Machine-learning estimates, not calculations

| crystal | theory | remark | work of separation [J/m²] |
|---|---|---|---|
| W5Si3 (101) on a ZnSiN2 (010) substrate | ML-estimated r²SCAN+rVV10 | this method failed a lab check: work of separation | 2.92 |
| Fd-3m LaPt2(110) on Pm-3m VRh3(100) | ML-estimated r²SCAN+rVV10 | - | 3.75 |
| In (110) on a BaMg2Bi2 (10-11) substrate | ML-estimated r²SCAN+rVV10 | this method failed a lab check: work of separation | 0.63 |
| Cmc21 BaMgF4(010) on I41/a BaWO4(001) | ML-estimated r²SCAN+rVV10 | - | 0.57 |
| YTaO4 (010) on a Cs2S3 (110) substrate | ML-estimated r²SCAN+rVV10 | - | 0.45 |
| FeCo (110) on a ZnCl2 (100) substrate | ML-estimated r²SCAN+rVV10 | this method failed a lab check: work of separation | 1.09 |
| P4/mmm TaRu(101) on Fd-3m La2Hf2O7(110) | ML-estimated r²SCAN+rVV10 | this method failed a lab check: work of separation | 1.35 |
| LiF (100) on a KMgH3 (100) substrate | ML-estimated r²SCAN+rVV10 | - | 0.2 |
| MgAu (111) on a ZrIr3 (100) substrate | ML-estimated r²SCAN+rVV10 | - | 3.39 |
| Hf5Si3 (10-10) on an YScO3 (001) substrate | ML-estimated r²SCAN+rVV10 | this method failed a lab check: work of separation | 2.77 |
| Nb3S4 (10-10) on a Pb3O4 (100) substrate | ML-estimated r²SCAN+rVV10 | this method failed a lab check: work of separation | 2.71 |
| Ti (0001) deposited on LaInO3 (100) | ML-estimated r²SCAN+rVV10 | this method failed a lab check: a work of adhesion's change between two substrates | 3.96 |
| Rh (111) on a TaTe2 (20-1) substrate | ML-estimated r²SCAN+rVV10 | - | 1.8 |
| HfGeTe4 (010) on a Li3N (10-10) substrate | ML-estimated r²SCAN+rVV10 | - | 0.4 |
| Ca2Si (100) on a MgTiO3 (0001) substrate | ML-estimated r²SCAN+rVV10 | - | 1.83 |
| P-62m TaN(11-20) on Pm-3m TaIr3(100) | ML-estimated r²SCAN+rVV10 | - | 3.89 |
| cubic C (111) on a NaNO3 (0001) substrate | ML-estimated r²SCAN+rVV10 | - | 1.74 |
| YGa2 (11-20) on a RuAl (111) substrate | ML-estimated r²SCAN+rVV10 | - | 4.46 |
| Na(110) on HfO2(−111) (baddeleyite structure) | ML-estimated r²SCAN+rVV10 | this method failed a lab check: a work of adhesion's change between two substrates | 0.62 |
| Cmcm Hf3AlN(001) on F-43m GaN(111)B | ML-estimated r²SCAN+rVV10 | this method failed a lab check: work of separation | 4.02 |
| TlAgTe (101) on a SnO2 (101) substrate | ML-estimated r²SCAN+rVV10 | - | 0.9 |
| Cd (0001) on a Ga2Te5 (121) substrate | ML-estimated r²SCAN+rVV10 | this method failed a lab check: work of separation | 0.61 |
| V3S (100) on an InSb (100) substrate | ML-estimated r²SCAN+rVV10 | this method failed a lab check: work of separation | 2.28 |
| Pt (111) deposited on TiN (110) | ML-estimated r²SCAN+rVV10 | this method has passed no lab check, and failed one on pairs that react | 4.02 |